Neural-network predictions (not calculations):

Al alloyed with V (T = 800 K) by ML-r2SCAN meta-GGA -> free energy of segregation to grain boundaries -0.22 eV
Ga2Ir2O7 [Fd-3m] by ML-r2SCAN meta-GGA -> predicted band gap 0.00 eV
Ba-Pb-Sn compound Ba2Pb3Sn4 [P2_1/c] by ML-r2SCAN meta-GGA -> predicted band gap 0.00 eV
sodium barium chloride (NaBaCl3) [Pnma] by ML-r2SCAN meta-GGA -> mean lattice thermal conductivity with one isotope of each element at 300 K by the Boltzmann equation in r2SCAN 0.71 W/(m K)
Rb2CO3 [Pnma], (112) face, from the bulk band edges by ML-HSE06 hybrid DFT -> ionization energy 4.83 eV
Li-Ce-Ti-Bi compound Li3Ce2TiBi6 [C2/m] by ML-HSE06 hybrid DFT -> predicted band gap 0.00 eV
cesium gadolinium cadmium selenide (CsGdCdSe3) [Cmcm] by ML-r2SCAN+rVV10 and HSE06 -> electronic permittivity 5.03
Nb-Mo-Cr compound NbMoCr4 [F-43m] by ML-r2SCAN meta-GGA -> predicted band gap 0.00 eV